A machine-learned model estimated all of the following values to approximate the stated functional; they are not calculations or measurements. Some random noise has been added.

The segregation energy obtained with ML-DFT-r2SCAN for Ti at an interstitial site at the junction of amorphous Ti$_{0.8}$Si$_{0.2}$O$_{2}$ and SiGe (100) (remark: an idealized interface; a learned potential made the glass) is -3.9 eV.
When the V_{N}-Al_{i} associate in hexagonal BN is treated with ML-DFT-HSE06, the complex binding energy for neutral pair from neutral constituents (positive if bound) is 4.0 eV.
Based on ML-DFT-HSE06, the attachment energy (one extra neutral interstitial joining a neutral cluster, positive if bound) for an extra Ag atom between lattice sites held at the Bi4V cluster in diamond-cubic Ge (Fd-3m) is estimated at 0.57 eV.
[ML-DFT-HSE06] The pairing energy for neutral pair from neutral constituents (positive = bound) for S_Ge–Pd_Ge in zinc-blende SiGe (an ordered alloy) is 1.3 eV.
Evaluating the complex binding energy for neutral defects (positive means attraction) for a complex of a tungsten substitutional on germanium and a cobalt substitutional on germanium in zinc-blende SiGe (F4̄3m, an ordered alloy) with ML-DFT-HSE06 gives 0.5 eV.
Based on ML-DFT-HSE06, the pairing energy for neutral defects (isolated defects minus complex) for the vanadium interstitial next to a gold atom occupying a silicon lattice site in zinc-blende Si<sub>0.5</sub>Ge<sub>0.5</sub> (an ordered alloy) is estimated at 1.5 eV.
System: the selenium–titanium complex (Se(P)–Ti(i)) in zinc-blende indium phosphide (F-43m); functional: ML-DFT-HSE06; E_bind for neutral defects (energy cost of separating the pair): 0.3 eV.
For reference, the ML-DFT-r2SCAN segregation energy (best interface site versus semiconductor bulk, negative values favour pile-up) for Te at a site normally held by Si sitting between the ScNi$_{2}$Ga film and the Si (110) surface (remark: an idealized interface) is -2.2 eV.
Based on ML-DFT-r2SCAN, the segregation energy per atom (most stable interface position minus a position inside the semiconductor) for an extra Cl atom between lattice sites at the interface that Si (100) forms with NbB (relaxed from COD 1511254) (remark: an idealized interface) is estimated at about -2.8 eV.
